Estimates, from a fitted model

Importantly, the ML-estimated bandgap of K0.51Ce0.001Sr0.998PO4.491 is 6.95 electronvolts.
Importantly, the ML-estimated bandgap of Ca2EuSb2 (P-3m1) is 0.83 electronvolts.